Machine-learning estimates for possibly hypothetical materials (not first-principles results)

ML-r2SCAN+rVV10 shifted to the HSE06 gap run on YCsSeS (R3m) finished: double refraction at long wavelengths = 0.063
ML-r2SCAN shifted to the HSE06 gap run on Ge3MnSe4 (P2/c) finished: double refraction at long wavelengths = 0.202
ML-r2SCAN shifted to the HSE06 gap run on Ca2Sc2O5 (Pnma) finished: double refraction at long wavelengths = 0.0244
ML-r2SCAN shifted to the HSE06 gap run on AgBi6O20As4 (P-1) finished: double refraction at long wavelengths = 0.148
ML-r2SCAN shifted to the HSE06 gap run on RbGdHfO4 (P-421m) finished: double refraction at long wavelengths = 0.046
ML-r2SCAN shifted to the HSE06 gap run on CuNaC2 (P4/mmm) finished: double refraction at long wavelengths = 0.76
ML-r2SCAN shifted to the HSE06 gap run on MoCs2H9 (P-62m) finished: double refraction at long wavelengths = 0.0164
ML-r2SCAN shifted to the HSE06 gap run on Sc2OS2 (C2/m) finished: double refraction at long wavelengths = 0.160
ML-r2SCAN+rVV10 shifted to the HSE06 gap run on POCl3 (Pm) finished: double refraction at long wavelengths = 0.054
ML-r2SCAN+U shifted to the HSE06 gap run on Cu3Ni4O7 (P1) finished: double refraction at long wavelengths = 0.238
ML-r2SCAN+U shifted to the HSE06 gap run on Fe5SrP3O14 (Cc) finished: double refraction at long wavelengths = 0.033
ML-r2SCAN shifted to the HSE06 gap run on PbCu2GeO4 (Cm) finished: double refraction at long wavelengths = 0.115
ML-r2SCAN shifted to the HSE06 gap run on Li2Al2W3TeO16 (P2) finished: double refraction at long wavelengths = 0.093
ML-r2SCAN shifted to the HSE06 gap run on Al2Be4CaB29C2 (P21) finished: double refraction at long wavelengths = 0.078
ML-r2SCAN+rVV10 shifted to the HSE06 gap run on C12Na16Cl6N2O4V2 (P21) finished: double refraction at long wavelengths = 0.166
ML-r2SCAN shifted to the HSE06 gap run on Bi5HoY5Ba2ClO18 (P4/nmm) finished: double refraction at long wavelengths = 0.028
ML-r2SCAN shifted to the HSE06 gap run on RbEuMo2O8 (C2/m) finished: double refraction at long wavelengths = 0.029
ML-r2SCAN shifted to the HSE06 gap run on TaLaCa2O6 (P21/c) finished: double refraction at long wavelengths = 0.030
ML-r2SCAN+rVV10 shifted to the HSE06 gap run on Ca2KNaCl6 (R3) finished: double refraction at long wavelengths = 0.0034
ML-r2SCAN+rVV10 shifted to the HSE06 gap run on C5Cs6O7Co (P21) finished: double refraction at long wavelengths = 0.042
ML-r2SCAN+rVV10 shifted to the HSE06 gap run on In2Te5 (C2/m) finished: double refraction at long wavelengths = 1.01
ML-r2SCAN shifted to the HSE06 gap run on MgSiO3 (Imma) finished: double refraction at long wavelengths = 0.0097
ML-r2SCAN+rVV10 shifted to the HSE06 gap run on C12H12YCl3N2 (P-1) finished: double refraction at long wavelengths = 0.29
ML-r2SCAN shifted to the HSE06 gap run on ThGa4C4 (I4/m) finished: double refraction at long wavelengths = 0.210